Within ML-PBEsol+U, ReFeB2O6 (P1) (remark: without LO-TO splitting) is found to have a highest zone-center phonon of 1232 cm⁻¹. IH (Fm-3m) was studied in ML-DFT-r2SCAN (remark: without LO-TO splitting), where its highest zone-center phonon equals 1161 cm⁻¹. Mn2Fe(CN)6 (P-31m) was studied in ML-DFT-r2SCAN (remark: without LO-TO splitting), where its highest zone-center phonon equals 2198 cm⁻¹. SiTeS (P3221) was studied in ML-DFT-r2SCAN (remark: without LO-TO splitting), where its highest zone-center phonon equals 562 cm⁻¹. LiTi7C6Sb2 (P-3m1) was studied in ML-DFT-r2SCAN (remark: without LO-TO splitting), where its highest zone-center phonon equals 707 cm⁻¹. Within ML-DFT-r2SCAN, Ca2ZnSnS5 (C2/c) (remark: without LO-TO splitting) is found to have a highest zone-center phonon of 365 cm⁻¹. NiWO4 (nickel tungstate) (Pbca) was studied in ML-r2SCAN+U (remark: without LO-TO splitting), where its highest zone-center phonon equals 933 cm⁻¹. Within ML-DFT-r2SCAN, Li3GaAl2O6 (C2/m) (remark: without LO-TO splitting) is found to have a highest zone-center phonon of 705 cm⁻¹. Within ML-DFT-r2SCAN, CaMg2Sc2N4 (Cm) (remark: without LO-TO splitting) is found to have a highest zone-center phonon of 671 cm⁻¹. Within ML-r2SCAN+rVV10, ZnIn8Te16Se3 (P1) (remark: without LO-TO splitting) is found to have a highest zone-center phonon of 218 cm⁻¹. MgBe2N2 (P-3m1) was studied in ML-DFT-r2SCAN (remark: without LO-TO splitting), where its highest zone-center phonon equals 826 cm⁻¹. Within ML-DFT-r2SCAN, Ba2SrSn6O15 (P21) (remark: without LO-TO splitting) is found to have a highest zone-center phonon of 747 cm⁻¹. Mg2BeSiTe4 (I-42m) was studied in ML-r2SCAN+rVV10 (remark: without LO-TO splitting), where its highest zone-center phonon equals 424 cm⁻¹. ZrCuIn (P-62m) was studied in ML-DFT-r2SCAN (remark: without LO-TO splitting), where its highest zone-center phonon equals 223 cm⁻¹. LaCu2Sb2 (Cmcm) was studied in ML-r2SCAN+rVV10 (remark: without LO-TO splitting), where its highest zone-center phonon equals 197 cm⁻¹. Within ML-DFT-r2SCAN, Ti12O23(O2) (C2/m) (remark: without LO-TO splitting) is found to have a highest zone-center phonon of 946 cm⁻¹. Ge5Te5Rh3Au2 (P21) was studied in ML-DFT-r2SCAN (remark: without LO-TO splitting), where its highest zone-center phonon equals 239 cm⁻¹. V3Ni5Sb5 (I41/a) was studied in ML-DFT-r2SCAN (remark: without LO-TO splitting), where its highest zone-center phonon equals 281 cm⁻¹. Within ML-DFT-r2SCAN, Rb2MgBe2F8 (Pnma) (remark: without LO-TO splitting) is found to have a highest zone-center phonon of 923 cm⁻¹. Ba2ScInSe5 (Cmc21) was studied in ML-r2SCAN+rVV10 (remark: without LO-TO splitting), where its highest zone-center phonon equals 281 cm⁻¹. Within ML-DFT-r2SCAN, Li2C2O4N8·3H2O (C2) (remark: without LO-TO splitting) is found to have a highest zone-center phonon of 3648 cm⁻¹. Within ML-DFT-r2SCAN, CaEr4Si3O13 (P-1) (remark: without LO-TO splitting) is found to have a highest zone-center phonon of 1026 cm⁻¹. Dy2Cu(SO4)2(TeO3)2 (P-1) was studied in ML-r2SCAN+U (remark: without LO-TO splitting), where its highest zone-center phonon equals 1191 cm⁻¹. Within ML-r2SCAN+rVV10, C6H5O7PSSn2 (P-1) (remark: without LO-TO splitting) is found to have a highest zone-center phonon of 3254 cm⁻¹.